# Machine-learning estimates for known or invented materials

We ran ML-r²SCAN, quasi-harmonic to first order on SrNi2Rh [Pmmn] and found that its r2SCAN-calculated average linear thermal expansivity at room temperature is 11.2 ppm/°C. When yttrium iron carbide (Y2FeC4) [Ibam, No. 72] is calculated with ML-r2SCAN, the average linear thermal expansion coefficient at room temperature is 7.0 ppm/°C. We ran ML-r2SCAN on GaAgHg2S2O2 [Pc] and found that its average linear thermal expansion coefficient at room temperature is 8.4 ppm/°C. We ran ML-r²SCAN+rVV10, quasi-harmonic to first order on Sb2O(SeO3)(SeO4) [C2/c] and found that its r2SCAN-calculated average linear thermal expansivity at room temperature is 18.5 ppm/°C. When indium bismuth oxide (In3BiO6) [Pna2_1, No. 33] is calculated with ML-r2SCAN, the average linear thermal expansion coefficient at room temperature is 8.4 ppm/°C. We ran ML-r²SCAN, quasi-harmonic to first order on Ta3CoB3C9 [P-3m1, No. 164] and found that its r2SCAN-calculated average linear thermal expansivity at room temperature is 4.6 ppm/°C. When CaSeO4 [I41/a] is calculated with ML-r²SCAN, quasi-harmonic to first order, the r2SCAN-calculated average linear thermal expansivity at room temperature is 13.8 ppm/°C. We ran ML-r²SCAN, quasi-harmonic to first order on titanium tin nitride (Ti5SnN2) [Cmmm, No. 65] and found that its r2SCAN-calculated average linear thermal expansivity at room temperature is 7.5 ppm/°C.